compound & space group & system & method & remark & result \\
\hline
BaLi21Y2Ta7Te32 & P-1 & - & ML-HSE06 & - & estimated band gap 1.86 eV \\
Ba7In4Si7P18 & P1 & Er on Ba's site & ML-r2SCAN with HSE06 band edges & further charges may be stable; 4f levels left out & (+/0) level relative to the valence band maximum 1.55 eV \\
glassy germanium-tellurium (21 at.% Ge and 79 at.% Te) & - & - & ML-r2SCAN+rVV10 & a learned potential made the glass & formation energy 0.08 eV/atom \\
titanium diselenide/ML bismuth oxychloride & - & - & ML-r2SCAN+rVV10 & - & work of separation without relaxation 0.22 J m⁻² \\
amorphous Al0.7B0.3O1.09N0.27 on 4H-SiC & - & - & ML-r2SCAN with hybrid band edges & a learned potential made the glass; this method failed a lab check & conduction band offset (Al$_{0.7}$B$_{0.3}$O$_{1.09}$N$_{0.27}$ relative to 4H-SiC) 1.36 eV \\
HfO2 & P41212 & (101) surface & ML-r2SCAN & - & surface energy per unit area 1.34 J m⁻² \\
LiMg$_2$FeN$_2$ & #136 & - & ML-r2SCAN & - & m$_e$* 1.37 mₑ \\
rock-salt niobium nitride (100) on top of beryllium selenide (100) & - & - & ML-r2SCAN+rVV10 with HSE06 band edges & this method failed a lab check & electron injection barrier 1.65 eV \\
CaPd$_5$As$_2$ & #12 & - & ML-r2SCAN & - & compression modulus 119 GPa \\
Er2ZrS5 & P6322 & - & ML-r2SCAN+rVV10 & - & compression modulus 77 GPa \\
amorphous Zr oxynitride with 17% N & - & - & ML-r2SCAN & a learned potential made the glass & low-frequency dielectric constant 26.4 \\
In2TeO4 & I4/m & (101) surface, from the bulk band edges & ML-r2SCAN+rVV10 & - & ionisation energy 5.46 eV \\
Rb2BaCd2Se4 & C2/m & Ba vacancy & ML-r2SCAN with HSE06 band edges & further charges may be stable & (+/0) level relative to the valence band maximum 0.38 eV \\
Mg3Ca8Al6Ge2N16 & P-3m1 & - & ML-HSE06 & - & estimated band gap 2.82 eV \\
glassy tin-phosphorus-selenium (23 at.% Sn, 20 at.% P and 57 at.% Se) & - & - & ML-r2SCAN+rVV10 & a learned potential made the glass & E-modulus 20.5 GPa \\
Be2Fe5GeRu8Rh2 & Pmm2 & - & ML-r2SCAN & - & compression modulus 240 GPa \\
Li$_4$Ni$_3$Pt$_3$Nb$_2$O$_{16}$ & #1 & - & ML-r2SCAN+U & - & shear modulus 60 GPa \\
cadmium telluride/Hg$_{0.5}$Mg$_{0.5}$Se$_{0.4375}$Te$_{0.5625}$ heterojunction, coherently strained to (110)-oriented Zn$_{0.4375}$Cd$_{0.5625}$Te & - & - & ML-HSE06 with spin–orbit coupling & this method failed a lab check & ΔE$_c$ (Hg$_{0.5}$Mg$_{0.5}$Se$_{0.4375}$Te$_{0.5625}$ relative to CdTe) -0.58 eV \\
Cu2AuTaTe4 & P-3m1 & (0001) surface & ML-r2SCAN+rVV10 & - & surface energy per unit area 0.34 J m⁻² \\
glassy Si$_{14.9}$Nb$_{11.4}$Y$_{6.2}$O$_{67.5}$ & - & - & ML-r2SCAN+rVV10 & a learned potential made the glass & density 3.66 g cm⁻³ \\
LaGa$_2$ on InGaAs$_2$(001) & - & - & ML-r2SCAN with HSE06 band edges & this method failed a lab check & electron injection barrier -0.35 eV \\
AgIn$_5$Se$_8$(001) on an orthorhombic perovskite barium titanate (100) substrate & - & - & ML-r2SCAN+rVV10 with HSE06 band edges & - & ΔE$_v$ (AgIn$_5$Se$_8$ relative to BaTiO$_3$) 1.07 eV \\
(11$\bar{2}$3) CaZr$_2$S$_3$ surface & #194 & - & ML-r2SCAN+rVV10 & - & surface energy per unit area 1.39 J m⁻² \\
(1 1 1) Sr$_4$Ti$_5$Zr$_4$O$_{22}$ surface & #12 & from the bulk band edges & ML-HSE06 & - & ionisation energy 6.74 eV \\
thallium chloride (110) grown on cubic lanthanum aluminate (110) & - & - & ML-r2SCAN+rVV10 & this method failed a lab check & interfacial work of separation 0.93 J m⁻² \\
PtSn on InAlP$_2$(001) & - & - & ML-r2SCAN & - & specific interface energy γ$_i$ 0.79 J m⁻² \\
CaPb2WO6 & P21/c & (102) surface, from the bulk band edges & ML-r2SCAN & - & ionisation energy 5.84 eV \\
glassy Si$_{15.8}$Al$_{10.9}$Hf$_{8.4}$O$_{64.9}$ & - & - & ML-r2SCAN+rVV10 & a learned potential made the glass & E-modulus 96 GPa \\
Li2HgS2 & I4/mmm & at 300 K & ML-r2SCAN+rVV10 & - & monoisotopic lattice thermal conductivity 5.1 W/(m·K) \\
NaCaMnTiSi$_2$O$_8$F & #14 & - & ML-r2SCAN+U & - & shear modulus 58 GPa \\
C$_7$H$_8$BiBr$_3$Te & #14 & - & ML-r2SCAN and r2SCAN+rVV10 & - & ion-clamped dielectric constant 4.07 \\
La2ZnVO6 & P21/c & at 300 K & ML-r2SCAN+U & - & monoisotopic lattice thermal conductivity 3.3 W/(m·K) \\